Properties predicted by machine learning for materials that may not exist (not simulated directly)

compound, space group, case, theory, remark, result
LaGe3Sb6AsO25, #62, "V_{O} defect, growth conditions most conducive to defect formation", ML-r2SCAN with HSE06 band edges, further charges may be stable, formation energy with Fermi level in mid gap 0.64 eV
Al3AsS2, Immm, (103) surface, ML-DFT (r2SCAN), -, work function 3.95 eV
Y3Ni4Cu2(3 1 0) surface, #12, -, ML-DFT (r2SCAN), -, work function 3.50 eV
amorphous In42Si29Se29, -, -, ML-r2SCAN with HSE06's shift, a learned potential made the glass; this method failed a lab check, predicted Tauc gap 0.65 eV
Sr2Co3CuNi6As7, #100, -, ML-DFT (r2SCAN), -, plasma frequency 3.06 eV
orthorhombic molybdenum nickel boride(1 1 2) surface, -, -, ML-DFT (r2SCAN), -, work function 4.87 eV
Pt3Si2/ZnS(001) Schottky junction, -, -, ML-DFT (r2SCAN), -, interface energy 1.18 J/m²
C12H4F6, #15, -, ML-r2SCAN+rVV10, -, hole mass 5.0 m_e
amorphous N59Ge41 (ρ = 2.971 g/cm³), -, -, ML-r2SCAN+rVV10, a learned potential made the glass, Young's modulus 219 GPa
Pt3Sn/CdSe(10-10) Schottky junction, -, -, ML-DFT (r2SCAN), -, interface energy 0.82 J/m²
amorphous Co76Hf10Zn6Ta8, -, -, ML-DFT (r2SCAN), a learned potential made the glass, formation energy 0.01 eV/atom
Co2RuO4(3 1 1) surface, #227, from the bulk band edges, ML-hybrid DFT (HSE06), -, ionization energy 5.56 eV